non-crystalline Ta22Si6.6Sr1.5O69.8; ML-r²SCAN with HSE06's shift (remark: a learned potential made the glass; this method failed a lab check); estimated Tauc gap 4.83 eV
amorphous Ge27Sb32Te41; ML-r²SCAN with HSE06's shift (remark: a learned potential made the glass; this method failed a lab check); estimated Tauc gap 0.36 eV
amorphous Si6S94; ML-r²SCAN with HSE06's shift (remark: a learned potential made the glass; this method failed a lab check); estimated Tauc gap 2.55 eV
non-crystalline Si18.5Al9.1B8.7O63.7; ML-r²SCAN with HSE06's shift (remark: a learned potential made the glass; this method failed a lab check); estimated Tauc gap 7.07 eV
non-crystalline W13.4Ta9.3Si3Ti1.6O72.7; ML-r²SCAN with HSE06's shift (remark: a learned potential made the glass; this method failed a lab check); estimated Tauc gap 4.14 eV
non-crystalline GeTeSe (atomic ratio Ge:Te:Se = 22:52:26); ML-r²SCAN with HSE06's shift (remark: a learned potential made the glass; this method failed a lab check); estimated Tauc gap 0.85 eV
non-crystalline Si–B–Ca–O–N (32.7 at.% Si, 6.9 at.% B, 3.4 at.% Ca, 12.5 at.% O and 44.4 at.% N); ML-r²SCAN with HSE06's shift (remark: a learned potential made the glass; this method failed a lab check); estimated Tauc gap 4.61 eV
amorphous In62Sn27Si11 oxide; ML-r²SCAN with HSE06's shift (remark: a learned potential made the glass; this method failed a lab check); estimated Tauc gap 2.38 eV
non-crystalline Si23.1Na5.4P5Ba2.5O64; ML-r²SCAN with HSE06's shift (remark: a learned potential made the glass; this method failed a lab check); estimated Tauc gap 6.75 eV
amorphous Si93Y7 oxynitride with 56% N; ML-r²SCAN with HSE06's shift (remark: a learned potential made the glass; this method failed a lab check); estimated Tauc gap 4.78 eV
amorphous Al35Mo33Ti18Ge14 oxide; ML-r²SCAN with HSE06's shift (remark: a learned potential made the glass; this method failed a lab check); estimated Tauc gap 4.13 eV
a-Ge₀.₈₃Ca₀.₁₇O₁.₈₃; ML-r²SCAN with HSE06's shift (remark: a learned potential made the glass; this method failed a lab check); estimated Tauc gap 4.44 eV
non-crystalline Zr13La11.3Hf7.4Si3.5O64.8; ML-r²SCAN with HSE06's shift (remark: a learned potential made the glass; this method failed a lab check); estimated Tauc gap 5.37 eV
non-crystalline Si–Ba–La–O–N (23.7 at.% Si, 11.9 at.% Ba, 4 at.% La, 50.8 at.% O and 9.7 at.% N); ML-r²SCAN with HSE06's shift (remark: a learned potential made the glass; this method failed a lab check); estimated Tauc gap 5.12 eV
amorphous P76Ca24 oxynitride with 52% N; ML-r²SCAN with HSE06's shift (remark: a learned potential made the glass; this method failed a lab check); estimated Tauc gap 5.43 eV
non-crystalline Ta12.1Hf11.8Zr4.6Sr4.3O67.3; ML-r²SCAN with HSE06's shift (remark: a learned potential made the glass; this method failed a lab check); estimated Tauc gap 4.96 eV
non-crystalline GeSbTe (atomic ratio Ge:Sb:Te = 29:21:50); ML-r²SCAN with HSE06's shift (remark: a learned potential made the glass; this method failed a lab check); estimated Tauc gap 0.46 eV
amorphous Hf52Zr25Si23 oxide; ML-r²SCAN with HSE06's shift (remark: a learned potential made the glass; this method failed a lab check); estimated Tauc gap 5.46 eV
non-crystalline B36.4La3.6O60; ML-r²SCAN with HSE06's shift (remark: a learned potential made the glass; this method failed a lab check); estimated Tauc gap 7.03 eV
non-crystalline GaGeSe (atomic ratio Ga:Ge:Se = 14:44:42); ML-r²SCAN with HSE06's shift (remark: a learned potential made the glass; this method failed a lab check); estimated Tauc gap 0.73 eV
non-crystalline GeSbTeSe (atomic ratio Ge:Sb:Te:Se = 43:13:37:7); ML-r²SCAN with HSE06's shift (remark: a learned potential made the glass; this method failed a lab check); estimated Tauc gap 0.39 eV
amorphous Si82B11Y7 oxide; ML-r²SCAN with HSE06's shift (remark: a learned potential made the glass; this method failed a lab check); estimated Tauc gap 7.03 eV
non-crystalline Ti17.7Zr15.7O66.7; ML-r²SCAN with HSE06's shift (remark: a learned potential made the glass; this method failed a lab check); estimated Tauc gap 4.19 eV
amorphous Hf96Ta4 oxide; ML-r²SCAN with HSE06's shift (remark: a learned potential made the glass; this method failed a lab check); estimated Tauc gap 5.29 eV
non-crystalline Ti13.2Zr11.6Nb7.4O67.9; ML-r²SCAN with HSE06's shift (remark: a learned potential made the glass; this method failed a lab check); estimated Tauc gap 4.18 eV
non-crystalline Si31.6B2O66.3; ML-r²SCAN with HSE06's shift (remark: a learned potential made the glass; this method failed a lab check); estimated Tauc gap 8.15 eV
non-crystalline Al15Si13.4Sr11.1O60.5; ML-r²SCAN with HSE06's shift (remark: a learned potential made the glass; this method failed a lab check); estimated Tauc gap 5.98 eV
non-crystalline Zr22.9Al8.3Si3.5O65.3; ML-r²SCAN with HSE06's shift (remark: a learned potential made the glass; this method failed a lab check); estimated Tauc gap 5.29 eV
non-crystalline Ti16.9P8.6B7.6O66.8; ML-r²SCAN with HSE06's shift (remark: a learned potential made the glass; this method failed a lab check); estimated Tauc gap 4.24 eV
amorphous Al52Y24Si24 oxide; ML-r²SCAN with HSE06's shift (remark: a learned potential made the glass; this method failed a lab check); estimated Tauc gap 6.14 eV
non-crystalline Si24.4Ca6.6B4.4Al1.1O63.6; ML-r²SCAN with HSE06's shift (remark: a learned potential made the glass; this method failed a lab check); estimated Tauc gap 6.96 eV
non-crystalline Si–Sr–Al–O–N (21.3 at.% Si, 18 at.% Sr, 1.6 at.% Al, 50.7 at.% O and 8.3 at.% N); ML-r²SCAN with HSE06's shift (remark: a learned potential made the glass; this method failed a lab check); estimated Tauc gap 5.20 eV